Approximate values: calculated results with some random noise added.

With approximate HSE06 with spin–orbit coupling, the hole barrier from the first layer into the second for an In0.8125Al0.1875As/InAs heterostructure, coherently strained to (001)-oriented InAs is about -0.1 eV.
Entry for the trigonal Te(10-10)/hexagonal InN(10-10) heterojunction: approximate r²SCAN+rVV10 with HSE06 band edges conduction offset (film less substrate) = about 0.94 eV.
For a Nb3Pt contact to H-terminated diamond(110) (remark: this method failed its lab check), we find the approximate r²SCAN with HSE06 band edges electron barrier to be 5.02 eV.
According to approximate DFT-HSE06, the binding energy (positive if they attract) (between neutral defects) for a nearest-neighbor Cl_S–H_i pair in 2H-molybdenum disulfide (#194) equals 0.86 eV.
For a nearest-neighbor Cl_O–Hf_Al pair in alpha-alumina (remark: the host may rearrange around Cl_O–Hf_Al(-3); some electrons of Cl_O–Hf_Al(-3) may be the host's own; a lower state of Cl_O–Hf_Al(-3) may be missing; the host may rearrange around Cl_O(-1); some electrons of Hf_Al(-2) may be the host's own), the approximate DFT-HSE06 binding energy (positive if they attract) (Cl_O(-1) + Hf_Al(-2) → Cl_O–Hf_Al(-3)) is 1.6 eV.
Approximate DFT-r2SCAN puts the unrelaxed work of separation for a crystalline MoTiN2 gate on amorphous Al2O3, interfacial oxygen 4.5 nm⁻² (remark: a learned potential made the glass) at about 3.18 J/m².
Density functional theory with approximate DFT-HSE06 puts the binding energy (positive if they attract) (N_O(+1) + Y_Ge(0) → N_O–Y_Ge(+1)) for N on O's site next to Y on Ge's site in α-quartz GeO2 (P3121) (remark: N_O–Y_Ge can rearrange into a lower defect; the host may rearrange around N_O–Y_Ge(+1); Y_Ge can rearrange into a lower defect) at 2.90 eV.
Q: What is the approximate DFT-r2SCAN conduction band offset (In0.25Ga0.75As less GaAs) for the interface of In0.25Ga0.75As on GaAs(001)? A: -0.07 eV.
The approximate DFT-HSE06 data give the transition level below conduction band (+2/+1) for F on O's site next to Sr on Hf's site in monoclinic HfO2 (P21/c) (remark: the host may rearrange around F_O–Sr_Hf(+2); a lower state of F_O–Sr_Hf(+2) may be missing; the host may rearrange around F_O–Sr_Hf(+1)) as 5.2 eV.
This section concerns Ag_i diffusion in ordered crystalline IGZO (#10, +2 charge state, unpaired electrons: 1) (remark: In r2SCAN a form with the displaced host atom further from the guest, or the host further rearranged, lies up to 0.2 eV below the lowest compact form), whose migration barrier (along [0 1 0]) in approximate DFT-HSE06 is about 0.58 eV.
For a nearest-neighbor B_Si–Vac_N pair in sinoite (disilicon dinitride oxide) (remark: B_Si–v_N can rearrange into a lower defect; v_N can rearrange into a lower defect), the binding energy (positive if they attract) (B_Si(-1) + v_N(-1) → B_Si–v_N(-2)) at the approximate DFT-r2SCAN level of theory is -0.74 eV.
When a nearest-neighbor Cl_Te–Vac_Te pair in cubic cadmium telluride (remark: the host may rearrange around Cl_Te–v_Te(+1)) is treated with approximate DFT-r2SCAN, the transition level above valence band (+3/+1) is about 0.05 eV.
Evaluating the migration barrier (within the (0 0 1) plane) for Cu_i diffusion in tetragonal tin monoxide (#129, +1 charge state) with approximate DFT-HSE06 gives 0.59 eV.
